Si0.09375Ge0.90625/Si0.84375Ge0.15625 on AlAs0.875Sb0.125(001) | ML-HSE06+SOC (remark: this method failed a lab check) | conduction band offset Ec(Si0.84375Ge0.15625) − Ec(Si0.09375Ge0.90625): -0.57 eV
GaSb/Al0.8125Ga0.1875As heterostructure, (001) orientation, at the in-plane lattice constant of GaAs | ML-HSE06+SOC (remark: this method failed a lab check) | conduction band offset Ec(Al0.8125Ga0.1875As) − Ec(GaSb): 0.02 eV
In0.375Al0.25Ga0.375Sb/In0.8125Ga0.1875P0.75Sb0.25 heterostructure, (001) orientation, at the in-plane lattice constant of ZnTe | ML-HSE06+SOC (remark: this method failed a lab check) | conduction band offset Ec(In0.8125Ga0.1875P0.75Sb0.25) − Ec(In0.375Al0.25Ga0.375Sb): -0.65 eV
MgSe/Zn0.1875Mg0.8125Se heterostructure, (001) orientation, at the in-plane lattice constant of In0.5Al0.5As0.0625P0.9375 | ML-HSE06+SOC (remark: this method failed a lab check) | conduction band offset Ec(Zn0.1875Mg0.8125Se) − Ec(MgSe): -0.12 eV
Si0.09375Ge0.90625/AlAs on GaAs(001) | ML-HSE06+SOC (remark: this method failed a lab check) | conduction band offset Ec(AlAs) − Ec(Si0.09375Ge0.90625): -0.05 eV
In0.25Ga0.75Sb/AlAs0.25Sb0.75 heterostructure, (001) orientation, at the in-plane lattice constant of InAs | ML-HSE06+SOC (remark: this method failed a lab check) | conduction band offset Ec(AlAs0.25Sb0.75) − Ec(In0.25Ga0.75Sb): 0.37 eV
InP0.6875Sb0.3125/In0.375Al0.625As0.4375P0.5625 heterostructure, (001) orientation, at the in-plane lattice constant of In0.9375Ga0.0625P | ML-HSE06+SOC (remark: this method failed a lab check) | conduction band offset Ec(In0.375Al0.625As0.4375P0.5625) − Ec(InP0.6875Sb0.3125): 0.43 eV
In0.375Al0.4375Ga0.1875As/In0.75Al0.25As heterostructure, (001) orientation, at the in-plane lattice constant of MgS0.75Te0.25 | ML-HSE06+SOC (remark: this method failed a lab check) | conduction band offset Ec(In0.75Al0.25As) − Ec(In0.375Al0.4375Ga0.1875As): -0.31 eV
Al0.5Ga0.5Sb/In0.3125Ga0.6875As heterostructure, (110) orientation, at the in-plane lattice constant of In0.75Al0.25As | ML-HSE06+SOC (remark: this method failed a lab check) | conduction band offset Ec(In0.3125Ga0.6875As) − Ec(Al0.5Ga0.5Sb): -1.03 eV
Al0.5Ga0.5As0.8125Sb0.1875/InAs0.25P0.5625Sb0.1875 on InP(001) | ML-HSE06+SOC (remark: this method failed a lab check) | conduction band offset Ec(InAs0.25P0.5625Sb0.1875) − Ec(Al0.5Ga0.5As0.8125Sb0.1875): -0.63 eV
In0.25Al0.125Ga0.625As/Al0.1875Ga0.8125As heterostructure, (001) orientation, at the in-plane lattice constant of GaAs | ML-HSE06+SOC (remark: this method failed a lab check) | conduction band offset Ec(Al0.1875Ga0.8125As) − Ec(In0.25Al0.125Ga0.625As): 0.23 eV
Al0.4375Ga0.5625P0.3125Sb0.6875/MgS0.5Se0.25Te0.25 heterostructure, (001) orientation, at the in-plane lattice constant of Zn0.25Cd0.75Se | ML-HSE06+SOC (remark: this method failed a lab check) | conduction band offset Ec(MgS0.5Se0.25Te0.25) − Ec(Al0.4375Ga0.5625P0.3125Sb0.6875): 0.10 eV
In0.25Ga0.75As0.0625Sb0.9375/Si heterostructure, (001) orientation, at the in-plane lattice constant of Zn0.625Cd0.375Se | ML-HSE06+SOC (remark: this method failed a lab check) | conduction band offset Ec(Si) − Ec(In0.25Ga0.75As0.0625Sb0.9375): -0.72 eV
AlP0.1875Sb0.8125/In0.625Al0.1875Ga0.1875As0.5Sb0.5 on GaAs(001) | ML-HSE06+SOC (remark: this method failed a lab check) | conduction band offset Ec(In0.625Al0.1875Ga0.1875As0.5Sb0.5) − Ec(AlP0.1875Sb0.8125): -0.08 eV
In0.1875Al0.3125Ga0.5Sb/Al0.125Ga0.875As0.0625Sb0.9375 heterostructure, (110) orientation, at the in-plane lattice constant of GaSb | ML-HSE06+SOC (remark: this method failed a lab check) | conduction band offset Ec(Al0.125Ga0.875As0.0625Sb0.9375) − Ec(In0.1875Al0.3125Ga0.5Sb): -0.26 eV
In0.8125Ga0.1875As0.3125P0.6875/Hg0.0625Zn0.9375S0.125Te0.875 heterostructure, (110) orientation, at the in-plane lattice constant of InP | ML-HSE06+SOC (remark: this method failed a lab check) | conduction band offset Ec(Hg0.0625Zn0.9375S0.125Te0.875) − Ec(In0.8125Ga0.1875As0.3125P0.6875): 0.94 eV
Zn0.4375Mg0.5625Te/AlSb heterostructure, (001) orientation, at the in-plane lattice constant of CdTe | ML-HSE06+SOC (remark: this method failed a lab check) | conduction band offset Ec(AlSb) − Ec(Zn0.4375Mg0.5625Te): -0.25 eV
Al0.9375Ga0.0625As0.4375Sb0.5625/In0.125Al0.625Ga0.25As0.4375Sb0.5625 on InP(001) | ML-HSE06+SOC (remark: this method failed a lab check) | conduction band offset Ec(In0.125Al0.625Ga0.25As0.4375Sb0.5625) − Ec(Al0.9375Ga0.0625As0.4375Sb0.5625): 0.12 eV
AlAs0.25Sb0.75/In0.1875Al0.8125As0.125Sb0.875 heterostructure, (110) orientation, at the in-plane lattice constant of InAs | ML-HSE06+SOC (remark: this method failed a lab check) | conduction band offset Ec(In0.1875Al0.8125As0.125Sb0.875) − Ec(AlAs0.25Sb0.75): 0.02 eV
In0.8125Ga0.1875As0.6875P0.3125/In0.625Al0.375As0.4375P0.5625 heterostructure, (110) orientation, at the in-plane lattice constant of In0.3125Ga0.6875P | ML-HSE06+SOC (remark: this method failed a lab check) | conduction band offset Ec(In0.625Al0.375As0.4375P0.5625) − Ec(In0.8125Ga0.1875As0.6875P0.3125): 0.41 eV
Zn0.375Cd0.625S0.6875Te0.3125/AlAs0.1875Sb0.8125 heterostructure, (001) orientation, at the in-plane lattice constant of AlP0.1875Sb0.8125 | ML-HSE06+SOC (remark: this method failed a lab check) | conduction band offset Ec(AlAs0.1875Sb0.8125) − Ec(Zn0.375Cd0.625S0.6875Te0.3125): 0.88 eV
In0.3125Ga0.6875As0.375P0.625/Si0.875Ge0.0625Sn0.0625 heterostructure, (110) orientation, at the in-plane lattice constant of GaAs | ML-HSE06+SOC (remark: this method failed a lab check) | conduction band offset Ec(Si0.875Ge0.0625Sn0.0625) − Ec(In0.3125Ga0.6875As0.375P0.625): -0.36 eV
In0.25Ga0.75As0.25P0.75/AlAs heterostructure, (001) orientation, at the in-plane lattice constant of In0.25Ga0.75As | ML-HSE06+SOC (remark: this method failed a lab check) | conduction band offset Ec(AlAs) − Ec(In0.25Ga0.75As0.25P0.75): 0.05 eV
In0.1875Ga0.8125P/Al0.9375Ga0.0625As heterostructure, (001) orientation, at the in-plane lattice constant of GaAs | ML-HSE06+SOC (remark: this method failed a lab check) | conduction band offset Ec(Al0.9375Ga0.0625As) − Ec(In0.1875Ga0.8125P): -0.06 eV
In0.625Ga0.375As/InP heterostructure, (001) orientation, at the in-plane lattice constant of In0.3125Ga0.6875As | ML-HSE06+SOC (remark: this method failed a lab check) | conduction band offset Ec(InP) − Ec(In0.625Ga0.375As): 0.36 eV
Zn0.5625Cd0.4375Se/In0.1875Al0.8125As0.6875Sb0.3125 on InP(001) | ML-HSE06+SOC (remark: this method failed a lab check) | conduction band offset Ec(In0.1875Al0.8125As0.6875Sb0.3125) − Ec(Zn0.5625Cd0.4375Se): 0.78 eV
GaAs0.3125Sb0.6875/In0.3125Al0.6875As on ZnTe(001) | ML-HSE06+SOC (remark: this method failed a lab check) | conduction band offset Ec(In0.3125Al0.6875As) − Ec(GaAs0.3125Sb0.6875): 0.29 eV
Ge0.96875Sn0.03125/Al0.8125Ga0.1875As0.5625P0.4375 heterostructure, (001) orientation, at the in-plane lattice constant of Si0.5Ge0.5 | ML-HSE06+SOC (remark: this method failed a lab check) | conduction band offset Ec(Al0.8125Ga0.1875As0.5625P0.4375) − Ec(Ge0.96875Sn0.03125): -0.18 eV
Ge/In0.6875Ga0.3125As0.125P0.875 heterostructure, (110) orientation, at the in-plane lattice constant of GaAs | ML-HSE06+SOC (remark: this method failed a lab check) | conduction band offset Ec(In0.6875Ga0.3125As0.125P0.875) − Ec(Ge): 0.04 eV
In0.1875Al0.8125N/In0.125Ga0.875N on Al0.1875Ga0.8125N(10−10) | ML-HSE06+SOC (remark: this method failed a lab check) | conduction band offset Ec(In0.125Ga0.875N) − Ec(In0.1875Al0.8125N): -0.57 eV
In0.6875Ga0.3125As/In0.0625Ga0.9375Sb heterostructure, (001) orientation, at the in-plane lattice constant of In0.375Al0.625As | ML-HSE06+SOC (remark: this method failed a lab check) | conduction band offset Ec(In0.0625Ga0.9375Sb) − Ec(In0.6875Ga0.3125As): 0.86 eV
MgSe0.125Te0.875/Hg0.125Cd0.875Te on MgTe(001) | ML-HSE06+SOC (remark: this method failed a lab check) | conduction band offset Ec(Hg0.125Cd0.875Te) − Ec(MgSe0.125Te0.875): -1.07 eV